Estimates, from a fitted model

# ML-estimated band-gap energy [eV]; ML-estimated modulus of elasticity [GPa]
Co(BiSe<sub>2</sub>)<sub>2</sub> [R-3m] 0.37 44.3
Gd5S2Br3O10 4.42 80
Rb<sub>2</sub>NaNbS<sub>4</sub> 3.04 20.4
Sr2SeO 3.63 80
Sr<sub>2</sub>BiGaS<sub>5</sub> [Cmc2<sub>1</sub>] 2.31 61
Ca<sub>2.85</sub>Ba<sub>0.15</sub>RuLiO<sub>6</sub> 1.38 152
CsCd4B5Te12 1.81 30.5
CuGa0.17In0.83Te2 1.05 53